Estimates, from a fitted model

Columns: ML-estimated Poisson's ratio; ML-estimated linear thermal expansion coefficient [ppm/K]
Mn2MoO6 0.31 8.8
CaB3 0.21 7.8
La0.91Ho2.09NbO7 0.26 9.4
Sr3Ir(CN)3 0.31 14.8
CoGe3 0.25 13.6
Ce4Rh4In 0.35 11.2